Properties predicted by machine learning (not calculations).

[ML-r2SCAN meta-GGA] Zn-Fe-Co-Ni compound Zn3Fe10CoNi [R-3]: rigidity modulus = 64 GPa
[an ML model of the study of adsorption in HSE06 (starting from r2SCAN's structures)] K2ZnGeSe4(102) surface [I-42m]: CO adsorption energy (HSE06) = -0.24 eV
[ML-r2SCAN+rVV10] sodium zirconium selenide (Na2ZrSe3) [C2/m]: enthalpy of formation = -1.56 eV/atom
[ML-r2SCAN+rVV10] Pb(001) on MoB(112) (α-MoB structure) (remark: this method failed a lab check): work of separation = 1.61 J m-2
[ML-r2SCAN+D3] a-Ge34Sb13Te27S26 (at.%) (remark: a learned potential made the glass): formation energy E_f = -0.07 eV/atom
[ML-r2SCAN+rVV10] a-Ge7Si16Te37Se40 (at.%) (remark: a learned potential made the glass): ΔEf = -0.15 eV/atom
[an ML model of a learned potential] a-Si0.67Y0.33O1.65N0.12: dens. = 3.31 g/cc
[an ML model of a learned potential] a-(Ta2O5)0.456(SiO2)0.4(Y2O3)0.144: dens. = 5.65 g/cc
[ML-HSE06 hybrid DFT] RbAgGeTe3 [C2/m]: estimated band-gap energy = 0.82 eV
[ML-r2SCAN meta-GGA] Sc4SbSBr4 [P2/c]: estimated band-gap energy = 0.00 eV
[ML-r2SCAN+rVV10] amorphous Si55C45 at 1.587 g/cm³ (remark: a learned potential made the glass): ΔEf = 0.40 eV/atom
[ML-r2SCAN meta-GGA] tantalum oxide (Ta2O5) [C2/m]: electronic dielectric constant = 4.60
[ML-HSE06 + SOC] AlGaP (Al content 93.75%)/InGaAs (In content 37.5%) (substrate: GaAs(110)) (remark: this method failed a lab check): VBO (Al0.9375Ga0.0625P relative to In0.375Ga0.625As) = -1.08 eV
[ML-HSE06 hybrid DFT] GaPO4 [P3121], substitutional scandium on the gallium site (remark: further charges may be stable): acceptor ionization energy (0/−1) = 6.20 eV
[ML-r2SCAN meta-GGA] Pb(SeO3)2 [P21/c]: enthalpy of formation = -0.83 eV/atom
[ML-r2SCAN+rVV10 with HSE06 band edges] Ca2Ge2Se5 [P21/c], interstitial hydrogen, growth conditions most conducive to defect formation (remark: further charges may be stable): defect formation energy E^f for a mid-gap Fermi level = 1.38 eV
[ML-r2SCAN meta-GGA] H in Ag at 450 K: grain boundary segregation free energy = -0.01 eV
[ML-r2SCAN meta-GGA] barium hafnium nitride (Ba5Hf3N8) [R-3m], neutral nitrogen vacancy, N-rich limit: ΔEf = -0.19 eV
[ML-r2SCAN meta-GGA] Hf-Ga compound Hf5Ga4 [Pnma]: ħω_p = 2.19 eV
[ML-r2SCAN+rVV10] monoclinic zirconia(110) with a Bi3Se4(0001) overlayer (remark: this method failed a lab check): work of separation = 0.45 J m-2
[ML-r2SCAN and r2SCAN+rVV10] CsGe3Te6AsSe20 [C2/c]: static relative permittivity = 17.1
[ML-r2SCAN meta-GGA] largely disordered W3Ba on amorphous SiO2 (remark: a learned potential made the glass; this method failed a lab check): effective workfunction Φ_eff = 2.88 eV
[ML-r2SCAN meta-GGA] Ca-Cu-Al compound CaCu2Al3 [P6/mmm]: enthalpy of formation = -0.36 eV/atom
[ML-r2SCAN+rVV10] Ga4SbAs3 [Cmcm]: enthalpy of formation = -0.30 eV/atom
[ML-r2SCAN+rVV10] bismuth molybdenum arsenide (BiMo2As2) [I4/mmm]: estimated band-gap energy = 0.00 eV
[ML-r2SCAN with HSE06 band edges] vanadium aluminum carbide/Ga2AsSb(001) metal-semiconductor junction (remark: this method failed a lab check): n-type Schottky barrier = 0.03 eV
[ML-r2SCAN meta-GGA] V-W compound V4W5 [Im-3m]: rigidity modulus = 84 GPa
[ML-r2SCAN+rVV10 with HSE06 band edges] cadmium(0001) on top of Sr-terminated orthorhombic perovskite-type strontium stannate (010): n-type Schottky barrier = 0.56 eV
[an ML model of a dielectric-dependent hybrid + SOC] strontium titanate/yttrium indium oxide (substrate: KTaO3(001)) (remark: this method failed a lab check): CBO (YInO3 relative to SrTiO3) = 1.28 eV
[ML-r2SCAN meta-GGA] FeGe4P4 [P1]: static relative permittivity = 20.5
[ML-r2SCAN meta-GGA] amorphous Fe80Zr18P2 (remark: a learned potential made the glass; the modulus is about 15% above a fully relaxed glass's): tensile modulus = 123 GPa
[ML-HSE06 + SOC] GaPAs (As content 43.75%)/AlInAs (Al content 12.5%) (substrate: GaP(001)) (remark: this method failed a lab check): VBO (GaP0.5625As0.4375 relative to Al0.125In0.875As) = -0.59 eV